ML estimates for possibly hypothetical materials:

We ran ML-HSE on a (203)-oriented surface of monoclinic MnO3Sr2 (C2/m, monoclinic) (from the bulk band edges) and found that its E_vac − E_VBM is 3.75 eV.
When a (001)-oriented surface of monoclinic Nb2O11P2Sr (C2/c, monoclinic) (from the bulk band edges) is calculated with ML-r²SCAN, the E_vac − E_VBM is 6.87 eV.
We ran ML-HSE on a (010)-oriented surface of orthorhombic Bi2CaO6 (Fddd, orthorhombic) (from the bulk band edges) and found that its E_vac − E_VBM is 8.64 eV.
When a (110)-oriented surface of orthorhombic AcAs3Si (Pna21, orthorhombic) (from the bulk band edges) is calculated with ML-HSE, the E_vac − E_VBM is 4.55 eV.
When the (001) surface of Fr2PuCl5 (Pnma) (from the bulk band edges) is calculated with ML-HSE, the E_vac − E_VBM is 5.59 eV.
When a (001)-oriented surface of triclinic Mg2O7P2 (P-1, triclinic) (from the bulk band edges) is calculated with ML-r²SCAN, the E_vac − E_VBM is 8.23 eV.
We ran ML-r²SCAN on the (111) surface of SrCO3 (Pnma) (from the bulk band edges) and found that its E_vac − E_VBM is 5.84 eV.
When the (010) surface of Tl2NaMnO4 (P21/m) (from the bulk band edges) is calculated with ML-HSE, the E_vac − E_VBM is 5.03 eV.
We ran ML-HSE on a (001)-oriented surface of monoclinic Ba2Cu2SSe2 (C2/m, monoclinic) (from the bulk band edges) and found that its E_vac − E_VBM is 4.12 eV.
We ran ML-r2SCAN+rVV10 on the (101) surface of CaBr2 (Pnma) (from the bulk band edges) and found that its E_vac − E_VBM is 7.67 eV.
We ran ML-r²SCAN on a (111)-oriented surface of orthorhombic Mg2N3Nb (Cmc21, orthorhombic) (from the bulk band edges) and found that its E_vac − E_VBM is 4.86 eV.
We ran ML-HSE on a (151)-oriented surface of orthorhombic BaLiO3Y (Cmcm, orthorhombic) (from the bulk band edges) and found that its E_vac − E_VBM is 4.70 eV.
When a (100)-oriented surface of monoclinic ScSe2 (P21/c, monoclinic) (from the bulk band edges) is calculated with ML-HSE, the E_vac − E_VBM is 5.70 eV.
We ran ML-HSE on a (102)-oriented surface of tetragonal AcAsMnO (P4/nmm, tetragonal) (from the bulk band edges) and found that its E_vac − E_VBM is 3.97 eV.
When a (010)-oriented surface of triclinic Ga3InO6 (P-1, triclinic) (from the bulk band edges) is calculated with ML-r²SCAN, the E_vac − E_VBM is 7.03 eV.
We ran ML-r2SCAN+U on a (010)-oriented surface of orthorhombic BaF4OV (Fdd2, orthorhombic) (from the bulk band edges) and found that its E_vac − E_VBM is 5.88 eV.
When a (110)-oriented surface of tetragonal B2S2Se (I41md, tetragonal) (from the bulk band edges) is calculated with ML-r2SCAN+rVV10, the E_vac − E_VBM is 5.67 eV.
When a (0001)-oriented surface of rhombohedral CoFeO6Y2 (R-3, rhombohedral) (from the bulk band edges) is calculated with ML-HSE, the E_vac − E_VBM is 5.83 eV.
We ran ML-HSE on the (01-12) surface of K2Ir(IO3)6 (R-3) (from the bulk band edges) and found that its E_vac − E_VBM is 7.01 eV.
We ran ML-HSE on a (10-1)-oriented surface of monoclinic CLa2N2O4Si (P21/c, monoclinic) (from the bulk band edges) and found that its E_vac − E_VBM is 6.41 eV.
We ran ML-HSE on the (10-1) surface of Ti2CoBWO7 (P21) (from the bulk band edges) and found that its E_vac − E_VBM is 4.85 eV.
When a (110)-oriented surface of orthorhombic Ge4O3Te (Pmn21, orthorhombic) (from the bulk band edges) is calculated with ML-HSE, the E_vac − E_VBM is 4.90 eV.
When a (010)-oriented surface of monoclinic O6SeSr3 (P21/c, monoclinic) (from the bulk band edges) is calculated with ML-r²SCAN, the E_vac − E_VBM is 6.24 eV.
We ran ML-r²SCAN on a (12-30)-oriented surface of hexagonal MnO (P63/m, hexagonal) (from the bulk band edges) and found that its E_vac − E_VBM is 4.44 eV.